Neural-network predictions for known or invented materials

According to ML-GW (G0W0 from HSE06), In6Cu4Ni3Ag3O18 (R3m, No. 160) has an estimated VBM–CBM gap of 0.9 eV.

According to ML-HSE06 hybrid DFT, Li4V2Pb3S8O (P-1) has an estimated VBM–CBM gap of 1.9 eV.